Estimates, from a fitted model

For each compound: ML-estimated energy gap [electron volts]; ML-estimated highest phonon frequency [meV]; ML-estimated bulk modulus B [GPa]; ML-estimated volume per atom [Å³]; ML-estimated dielectric constant
NaMn4P3: 0.84 46 61 16.11 17
CaTa2O10.9Se0.1P2: 3.84 150 95 13.55 19
K3NaGe3Se8: 2.29 41 16.9 29.3 9
Pr2TeSe2: 1.70 22 55 30.0 18
Sb2S0.1Te2.9: 0.32 22 35.4 31.7 210
Sb(InS2)3: 1.91 44 32.3 23.4 38
Li0.8Cs0.2Al3O5: 7.21 120 104 11.19 8
orthorhombic RbSm0.64Pb0.36I3 (#62): 2.27 18 13.8 44.3 11
orthorhombic BiMn0.97Al0.03O3 (#62): 0.95 76 98 12.36 35
Sc2Zn3P4Se16: 1.79 60 29.1 25.3 10
Be2.99C0.01N2: 3.82 130 224 6.74 9
AgAs2: 0.76 30 65 20.9 18
SnI1.97Br0.03: 2.45 16 17.9 38.3 29
tetragonal Ga5.544Cu0.7929Ag0.0881Se7.575 (#111): 1.77 35 46.1 23.8 10
DyYbS3: 1.93 39 82 22.1 18
RbMgP: 1.83 41 30.1 27.0 10